* tetragonal BaNd$_{2}$MnTe$_{5}$ [I4/mcm]: ML-r2SCAN electron effective mass 0.47 mₑ